Learned estimates of DFT results (not calculations)

Q: What does ML-r2SCAN meta-GGA give for Mg2Te4O11 (space group C2)?
A: The bulk modulus is 67 GPa.

Task: estimate the ML-r2SCAN meta-GGA result for the (131) face of PdAl3 (space group Cmcm).
Answer: work function 4.37 eV

Q: What does ML-r²SCAN with HSE06 band edges give for the V3Pd/CdS(10-10) interface (remark: this method failed a lab check)?
A: The electron barrier is 0.12 eV.

Task: estimate the ML-r2SCAN meta-GGA result for the (110) face of Mn2NiSi (space group F-43m).
Answer: adsorption energy of NH3 by r2SCAN -0.97 eV

Q: What does ML-r2SCAN meta-GGA give for the (100) surface of VMo2Rh9 (space group P4/mmm)?
A: The surface energy is 2.72 J/m².

Task: estimate the ML-r²SCAN with HSE06 band edges result for MoN on Ge(001) (remark: this method failed a lab check).
Answer: electron barrier 0.66 eV

Task: estimate the ML-r²SCAN+rVV10 with HSE06 band edges result for Cu3Au(111) in contact with BaO(110) (rock salt type).
Answer: electron barrier 1.08 eV

Task: estimate the ML-r2SCAN meta-GGA result for CsZnAmTe3 (space group Cmcm).
Answer: bulk modulus 17.7 GPa